Estimated by a model fitted to DFT

Q: What does surrogate HSE06 give for interstitial F next to interstitial Mn in beta-SiC?
A: The binding energy (positive if they attract) (F_i(+1) + Mn_i(+1) → F_i–Mn_i(+2)) is 1.53 eV.